# Neural-network predictions for real and hypothetical materials

Os<sub>2</sub>SnTh (space group Fm-3m, #225) / ML-r²SCAN / bulk modulus 176 GPa
amorphous Si85Ta15 oxynitride with 40% N / an ML model of a learned potential / density 3.55 g/cm³
Cd<sub>4</sub>P<sub>4</sub>Ti (space group P4<sub>2</sub>/nmc, #137) / ML-r2SCAN+rVV10 / electron effective mass 0.95 electron masses
Pd(001) on Li2O(110) (antifluorite structure) / ML-r2SCAN+rVV10 with HSE06 band edges / electron barrier 4.05 eV
Al<sub>7</sub>Au<sub>3</sub>Mn<sub>14</sub>N<sub>6</sub> (space group P-6m2, #187) / ML-r²SCAN / formation energy -0.53 eV per atom
Sb (space group R-3m), dilute Mg solute / ML-r2SCAN+rVV10 / heat of solution from its element 0.00 eV
Nb4CrSi3 (space group I4/mcm) / ML-r²SCAN / bulk modulus 189 GPa
Pb in the Rh matrix (T = 900 K) / ML-r²SCAN / free energy of segregation to grain boundaries -0.85 eV